ML-RPBE gives the (001) surface of BaPt5As (space group P4/mmm) an adsorption energy of H by RPBE of -0.48 eV.

ML-HSE06 gives Nb3SnGa2O12 (space group Cmmm) a predicted band gap of 0.08 eV.

ML-HSE06+SOC gives the Zn0.9375Cd0.0625S0.625Te0.375/GaAs interface on Al0.0625Ga0.9375As(001) (remark: this method failed a lab check) an electron barrier from the first layer into the second of -0.21 eV.

ML-r²SCAN+rVV10 gives NaSbP2S6 (space group P21) an electron effective mass of 2.18 m_e.

ML-r²SCAN+rVV10 predicts that SnLi4 (space group R-3m) has a formation energy of -0.36 eV/atom.

ML-r²SCAN gives Ge49Si7Se18S26 glass (at.%) (remark: a learned potential made the glass) a static dielectric constant of 17.1.

ML-HSE06+SOC gives the InGaAs (In fraction 0.25)/In0.25Al0.25Ga0.5As0.3125P0.6875 interface on In0.125Al0.875As(001) (remark: this method failed a lab check) an electron barrier from the first layer into the second of 0.57 eV.

ML-r²SCAN+rVV10 predicts that the dilute limit of Hf doping in P (space group Cmce) has a heat of solution from its element of -0.60 eV.

ML-HSE06 gives a Be-on-B substitution (BeB) in BaSiB2Se6 (space group P1) (remark: further charges may be stable) a transition level above valence band (+1/0) of 0.32 eV.

ML-RPBE predicts that an AlAgPd14CsS2(10-10) slab (space group P3) has an adsorption energy of H by RPBE of -0.36 eV.

ML-r²SCAN predicts that amorphous Al52B48 (remark: a learned potential made the glass) has a density of 3.41 g/cm³.

ML-r²SCAN+rVV10 with HSE06 band edges predicts that the CuPd(110)–Al2O3(0001) (corundum structure) interface has an electron barrier of 5.45 eV.